Machine-learning estimates for materials that may not exist (not first-principles results)

ML-r2SCAN gives La2AgGa in Fm-3m a position of the reflectivity dip of 641 nm.
ML-r2SCAN predicts that V2PdCu3Ga2 in P-4m2 has a position of the reflectivity dip of 538 nm.
ML-r2SCAN gives Ti10Ni9Ge3Sb9 in P-62m a position of the reflectivity dip of 503 nm.
ML-r2SCAN predicts that CaNbAgB4Rh5 in Ama2 has a position of the reflectivity dip of 511 nm.